At the ML-hybrid DFT (HSE06) level, Y4GeS4 in C2/m shows an estimated electronic band gap of 0.14 eV. At the ML-DFT (r2SCAN) level, Ag6NiRh5 in P2/m shows a plasma frequency of 4.29 eV. According to an ML model of a dielectric-dependent hybrid+SOC, the junction between PbZrxTi1−xO3 (x = 0.5) and BaZrxSn1−xO3 (x = 0.5), pseudomorphic on LaScO3(001) (remark: this method failed a lab check) has a valence band offset (first layer relative to the second layer) of 1.40 eV. At the ML-r2SCAN, quasi-harmonic to first order level, ordered KTa1.5Nb1.5O8 in P2_1/c shows a mean linear thermal expansion coefficient at 300 K from r2SCAN of 6.6 ppm/°C. According to ML-DFT (r2SCAN), La3MgZn2Sn18 in P3m1 has a plasma frequency of 3.12 eV. At the ML-DFT (PBEsol) level, NiMn2Se5 in Cmcm shows a resistivity ρ at 300 K of 90 uOhm cm. According to ML-DFT (r2SCAN), PdRh3Pt2 in I4_1/amd has a bulk modulus B of 252 GPa. At the ML-r2SCAN+rVV10 with HSE06 band edges level, Li on Sr's site in Sr3AlSb3 in Cmce (remark: further charges may be stable) shows an acceptor level (0/−1) above Ev of 0.06 eV. At the ML-r2SCAN+rVV10 with HSE06 band edges level, P63cm YInO3(11-20) on F-43m BP(110) shows a valence band offset (film relative to the substrate) of -2.46 eV. According to ML-r2SCAN+rVV10, Ag(111) on top of SiO2(0001) (quartz structure) (remark: this method failed a lab check) has a work of interfacial separation per unit area of 0.31 J/m². According to ML-r2SCAN+U, CoSc2SnO6 in R3 has an elastic shear modulus of 75 GPa. At the ML-DFT (r2SCAN) level, LaY4As3O15 in P3_121 (remark: without LO-TO splitting) shows a highest-frequency Γ mode without LO–TO splitting of 848 cm-1.